Estimates, from a fitted model

Columns: ML-estimated incompressibility [GPa]; ML-estimated highest optical phonon frequency [cm^-1]; ML-estimated Debye temperature [K]; ML-estimated heat of formation [eV atom⁻¹]
Sm1.99Bi0.01Ir2O7 200, 650, 401, -2.30
Sr0.75Ce0.25B0.48Pd3 123, 400, 252, -0.64
Rb2SeBr6 16.1, 220, 138, -1.03
CoV2.96Mn0.04O8 82, 950, 431, -2.22
Ni2SeO4 115, 790, 461, -1.16
FeCoVCu 169, 290, 428, -0.06
Ca2ZrSi4Ge2 76, 380, 414, -0.54
NiP4S11 18.4, 620, 226, -0.34
BaMn0.87Cd0.13O2 89, 580, 325, -2.49
tetragonal Ho3Ba (P-421m) 23.9, 120, 138, -0.02
ZrHf2F12 87, 660, 398, -4.01
GeMoO4 221, 820, 623, -1.97
LiScCr4O8 (F-43m) 189, 710, 620, -2.67
Sr2FeH6 53, 1700, 430, -0.55
Fe7Ga3 139, 290, 382, -0.13
Zr2GaC 140, 560, 472, -0.86